Estimated by a model fitted to DFT

## Cmmm BiTi8O7(010) on P-3m1 La2O3(0001)
estimated r2SCAN+rVV10 results
remark: this method failed a lab check: work of separation
work of interfacial separation: 1.41 J m-2

## delafossite PtCoO2(0001) on a L12 Ni3Si(111) substrate
estimated r2SCAN+rVV10 results
work of interfacial separation: 5.43 J m-2

## cubic MgS(100) on a trigonal CaO2H2(0001) substrate
estimated r2SCAN+rVV10 results
work of interfacial separation: 0.34 J m-2

## tetragonal WB(001) on a tetragonal Cu2HgSiTe4(001) substrate
estimated r2SCAN+rVV10 results
remark: this method failed a lab check: work of separation
work of interfacial separation: 1.34 J m-2

## P4/nmm Ta2Se(001) on R-3m NaInS2(10-14)
estimated r2SCAN+rVV10 results
remark: this method failed a lab check: work of separation
work of interfacial separation: 0.38 J m-2

## sodalite-type Ca4Al6O13(100) on a tetragonal BaTiO3(100) substrate
estimated r2SCAN+rVV10 results
work of interfacial separation: 1.51 J m-2

## P4/nmm BaHBr(001) on Pbca HfO2(001)
estimated r2SCAN+rVV10 results
work of interfacial separation: 0.76 J m-2

## Pm-3m FeNi3(100) on Pm-3m ScRh3(100)
estimated r2SCAN+rVV10 results
work of interfacial separation: 4.93 J m-2

## Fd-3m LaPt2(111) on Fm-3m YB12(111)
estimated r2SCAN+rVV10 results
work of interfacial separation: 4.33 J m-2

## P63/mmc Pt2B(10-10) on Pm-3n Mo3Ge(111)
estimated r2SCAN+rVV10 results
work of interfacial separation: 4.55 J m-2

## P-3m1 Ta2C(0001) on P63/mmc Mo2GaC(0001)
estimated r2SCAN+rVV10 results
work of interfacial separation: 6.82 J m-2

## Fm-3m Pd(111) on Im-3m Fe(100)
estimated r2SCAN+rVV10 results
work of interfacial separation: 4.05 J m-2

## tetragonal CuGaSe2(110) on a cubic GaN(110) substrate
estimated r2SCAN+rVV10 results
work of interfacial separation: 0.89 J m-2

## P63/mmc Co(0001) on Pm-3m ErMg(110)
estimated r2SCAN+rVV10 results
work of interfacial separation: 3.34 J m-2

## Pmn21 WTe2(001) on R-3m KDyS2(10-14)
estimated r2SCAN+rVV10 results
remark: this method failed a lab check: work of separation
work of interfacial separation: 0.28 J m-2

## cubic Sr3SnO(100) on a cubic LaH2(111) substrate
estimated r2SCAN+rVV10 results
work of interfacial separation: 1.26 J m-2